F1 Sm1 Te1 (P4/nmm, no. 129) / ML-DFT (r2SCAN) / shear modulus: 41.0 GPa
GaBaHoO (P42nm) / ML-DFT (r2SCAN) / shear modulus: 27.2 GPa
Bi2 Co1 Sc6 (P-62m, no. 189) / ML-DFT (r2SCAN) / shear modulus: 40.9 GPa
Tb4Pt3Cu (Pm) / ML-DFT (r2SCAN) / shear modulus: 31.3 GPa